Approximate values from a learned model:

When SrAgScS3 (space group P21/m, no. 11) is calculated with ML-HSE06, the electronic polarizability αe is 20 Å³ per formula unit. We ran ML-HSE06 on AgAlO2 (silver aluminum oxide) (space group R-3m, no. 166) and found that its electronic polarizability αe is 5.9 Å³ per formula unit. When Sc3Ni2P3O15 (space group P-1, no. 2) is calculated with ML-HSE06, the electronic polarizability αe is 32 Å³ per formula unit. When CsBrO3 (caesium bromate) (space group R3m, no. 160) is calculated with ML-r2SCAN, the electronic polarizability αe is 9 Å³ per formula unit. When Ba7Y8F22(F2) (space group C2/m, no. 12) is calculated with ML-r2SCAN, the electronic polarizability αe is 71 Å³ per formula unit. When LiBiCu2O4 (space group P4/nmm) is calculated with ML-HSE06, the electronic polarizability αe is 13 Å³ per formula unit. We ran ML-r2SCAN on AgBSe2 (space group R3c, no. 161) and found that its electronic polarizability αe is 13 Å³ per formula unit. When HfFe24PbO31 (space group P-1, no. 2) is calculated with ML-HSE06, the electronic polarizability αe is 50 Å³ per formula unit. We ran ML-HSE06 on ZnO2Se (space group Cc, no. 9) and found that its electronic polarizability αe is 7 Å³ per formula unit. When PtSeO4 (space group I41md) is calculated with ML-HSE06, the electronic polarizability αe is 10 Å³ per formula unit. We ran ML-HSE06 on Mn3MoO3F3 (space group R3, no. 146) and found that its electronic polarizability αe is 14 Å³ per formula unit. We ran ML-HSE06 on Sr2Ga2GeO7 (space group P21) and found that its electronic polarizability αe is 17 Å³ per formula unit. We ran ML-HSE06 on NaY(BH4)4 (sodium yttrium borohydride) (space group C2221, no. 20) and found that its electronic polarizability αe is 17 Å³ per formula unit. We ran ML-HSE06 on KSiF5 (space group C2/c) and found that its electronic polarizability αe is 4.9 Å³ per formula unit. When AlGa7Te8As8 (space group P-62m, no. 189) is calculated with ML-HSE06, the electronic polarizability αe is 85 Å³ per formula unit. When CoInF6 (space group P-1, no. 2) is calculated with ML-r2SCAN+U+rVV10 and HSE06, the electronic polarizability αe is 8 Å³ per formula unit. When La4SbO4I (space group P2/m, no. 10) is calculated with ML-HSE06, the electronic polarizability αe is 35 Å³ per formula unit. When Al6(BO3)5F3 (space group P63/m, no. 176) is calculated with ML-r2SCAN, the electronic polarizability αe is 22 Å³ per formula unit. We ran ML-r2SCAN on LiCd(YO2)3 (space group R3) and found that its electronic polarizability αe is 17 Å³ per formula unit. We ran ML-r2SCAN+U and HSE06 on Cr5(VO4)4 (space group P-1, no. 2) and found that its electronic polarizability αe is 38 Å³ per formula unit. We ran ML-HSE06 on Cu3O2Br2 (space group P21/c, no. 14) and found that its electronic polarizability αe is 16 Å³ per formula unit. We ran ML-r2SCAN on CsTlO2 (space group R-3m) and found that its electronic polarizability αe is 10 Å³ per formula unit. When Al6Mo2CN4O5 (space group R3m) is calculated with ML-HSE06, the electronic polarizability αe is 23 Å³ per formula unit. When AgIn5Te4S4 (space group P-42m, no. 111) is calculated with ML-r2SCAN and r2SCAN+rVV10, the electronic polarizability αe is 69 Å³ per formula unit. When CaCuPt2O6 (space group Cm) is calculated with ML-HSE06, the electronic polarizability αe is 18 Å³ per formula unit. When PtSiO4 (space group I41md, no. 109) is calculated with ML-HSE06, the electronic polarizability αe is 8 Å³ per formula unit. When SrCsScF6 (space group P-31c, no. 163) is calculated with ML-HSE06, the electronic polarizability αe is 11 Å³ per formula unit. We ran ML-r2SCAN on Bi2SiO4(CO3) (space group P-1, no. 2) and found that its electronic polarizability αe is 18 Å³ per formula unit. When Ca2ScAsS2 (space group I4/mmm, no. 139) is calculated with ML-r2SCAN and r2SCAN+rVV10, the electronic polarizability αe is 22 Å³ per formula unit. When Ba2MgWN4 (space group Pmn21, no. 31) is calculated with ML-HSE06, the electronic polarizability αe is 19 Å³ per formula unit. We ran ML-r2SCAN+rVV10 and HSE06 on KTl7Re4F24 (space group C2/m, no. 12) and found that its electronic polarizability αe is 48 Å³ per formula unit. When RbKVSe2S (space group C2/m) is calculated with ML-HSE06, the electronic polarizability αe is 22 Å³ per formula unit.